Estimates, from a fitted model

Columns: ML-estimated enthalpy of formation [eV/atom]; ML-estimated Debye characteristic temperature [kelvins]; ML-estimated Young modulus [GPa]; ML-estimated thermal expansion coefficient α [10⁻⁶/K]
K3AsS3 (P21/c) = -1.1 211 22.5 31
CaO2 = -2.3 556 138 17
K2Ag18GeTe12 = -0.24 138 29.1 23
KY(CO3)2 = -2.4 393 64 20
ReBSi = -0.41 618 504 6.6
Cs3PF8 (C2/c, No. 15) = -3.1 158 16.9 34
Ir3Ag4 = 0.23 275 183 11
KYb4NdTe8 = -1.5 161 48.7 17
La0.28Gd0.72 (R-3m, No. 166) = -0.08 163 48.2 11
Li3CoBCN4 = -0.65 493 83 15
Zn2Ge3 = 0.01 296 83 15
ZrCo2Ga = -0.55 402 200 11
CaNb2As2O11 = -2.4 443 119 6.5
GaO5 = -0.66 363 56 20
SrNi2 (Fd-3m) = -0.09 252 84 15
CuCo2S3.8Te0.2 = -0.49 349 110 10
LaAlGa4 = -0.47 328 106 16
PbNi = -0.04 212 102 16
Rb3SnCl5 = -1.9 152 16.9 34
SrCu4O5 (I4/m, No. 87) = -1.2 336 103 14
Al11Fe = -0.12 511 140 17
FeMo3 = 0.03 425 294 8
KCl2F3 = -1.4 189 16.5 42
Tl2FeSnS4 = -0.51 175 32.7 12